All results below come from a machine-learned surrogate that estimates what the named method would give; none is a calculation or measurement. Some random noise has been added.

The ML-r2SCAN value of the relaxed separation work (lower of the values for leaving the impurity on the film or on the substrate) for rutile-type RuO2(110) coated with Ni(111), with C at an areal density of 10.2 nm^-2 at the boundary (remark: not checked against measurements) is 1.5 J/m2.
Our ML-r2SCAN estimate of the bulk-to-interface transfer energy (dopant energy at the best interface site minus that in the semiconductor) for the Nb_i defect in the interfacial region of CoSi (FeSi type)/Ge(001) (remark: an idealized interface) is -3.3 eV.
The ML-r2SCAN prediction for the relaxed work of separation (impurity left on the energetically preferred surface) of an overlayer of Pd(001) on Sr-ended orthorhombic perovskite-type SrSnO3(010) with F at an areal density of 4.6 nm^-2 at the buried interface (remark: not checked against measurements) is 1.12 J/m².
For the complex formed when the Zn interstitial joins a vacant site bordered by three S in substitutional positions in germanium, the ML-HSE06 neutral-interstitial binding energy is about 2.7 eV.
Using ML-HSE06, we find that the sequential binding energy (energy with which the preformed neutral cluster holds one further neutral interstitial) for a dopant-vacancy complex of composition Zn4V in Ge (Fd-3m) with a single Zr interstitial attached is 2.3 eV.
For the Sc interstitial placed at the amorphous Dy0.6Hf0.4O1.7-on-SiGe3(001) interface (remark: an idealized interface; a learned potential made the glass), we find the ML-r2SCAN best-site segregation energy to be -6.2 eV.
ML-r2SCAN segregation energy (final minus initial energy as the dopant leaves the semiconductor interior for the best interface site) for an extra Al atom between lattice sites where W meets Si(001) (remark: an idealized interface): -2.4 eV.
